Estimated by a model fitted to DFT

cubic YPd<sub>3</sub>(111) on a TiSi<sub>2</sub>(010) [Fddd] substrate
functional: estimated r2SCAN+rVV10
work of separation (WoS): 3.09 J/m2

R-3m PdCoO2(0001) on I4/mcm SrS2(112)
functional: estimated r2SCAN+rVV10
remark: this method failed a lab check: work of separation
work of separation (WoS): 2.34 J/m2

cubic LaZn(110) on a monoclinic SrBi<sub>2</sub>O<sub>4</sub>(100) substrate
functional: estimated r2SCAN+rVV10
remark: this method failed a lab check: work of separation
work of separation (WoS): 1.41 J/m2

Rh(001) on ThO2(110) (fluorite structure)
functional: estimated r2SCAN+rVV10
remark: this method failed a lab check: a work of adhesion's change between two substrates
interfacial cleavage energy: 1.62 J/m2

Fm-3m PtIn2(111) on P-421m BaTe3(100)
functional: estimated r2SCAN+rVV10
remark: this method failed a lab check: work of separation
work of separation (WoS): 1.2 J/m2

P63/mcm Hf5Si3(10-10) on P42/mnm RuO2(100)
functional: estimated r2SCAN+rVV10
work of separation (WoS): 5.61 J/m2

WC-type MoP(10-10) on a rhombohedral NaRhO<sub>2</sub>(0001) substrate
functional: estimated r2SCAN+rVV10
remark: this method failed a lab check: work of separation
work of separation (WoS): 1.09 J/m2

La(111) on CoSi2(111) (fluorite structure)
functional: estimated r2SCAN+rVV10
remark: this method has passed no lab check, and failed one on pairs that react
interfacial cleavage energy: 3.49 J/m2

AgMg(110) on BiOCl(001) (matlockite structure)
functional: estimated r2SCAN+rVV10
remark: this method failed a lab check: a work of adhesion's change between two substrates
interfacial cleavage energy: 0.44 J/m2

cubic Nb<sub>3</sub>Pt(111) on a cubic TiC(100) substrate
functional: estimated r2SCAN+rVV10
work of separation (WoS): 3.26 J/m2

cubic MgAl<sub>2</sub>O<sub>4</sub>(111) on an α-BiTaO<sub>4</sub>(010) substrate
functional: estimated r2SCAN+rVV10
work of separation (WoS): 2.5 J/m2

tetragonal CuAu(110) on an AlB2-type YbSi<sub>2</sub>(10-11) substrate
functional: estimated r2SCAN+rVV10
work of separation (WoS): 2.44 J/m2

cubic TaN(100) on a cubic SrPd<sub>2</sub>(110) substrate
functional: estimated r2SCAN+rVV10
work of separation (WoS): 1.95 J/m2

bcc Mo(110) on an orthorhombic Ag<sub>3</sub>Sn(100) substrate
functional: estimated r2SCAN+rVV10
work of separation (WoS): 3.21 J/m2

Pm-3m YZn(111) on Fm-3m YN(100)
functional: estimated r2SCAN+rVV10
remark: this method failed a lab check: work of separation
work of separation (WoS): 1.68 J/m2

scheelite-type CaZnF<sub>4</sub>(001) on a cubic FeS<sub>2</sub>(100) substrate
functional: estimated r2SCAN+rVV10
work of separation (WoS): 1.23 J/m2